As2O5 (C2/c), O vacancy by ML-r²SCAN with HSE06 band edges (remark: further charges may be stable) -> (1+/0) level relative to the valence band maximum 2.6 eV
Fr₃I₆KRb₂ (No. 12) by ML-r²SCAN+rVV10 -> hole eff. mass 3 m0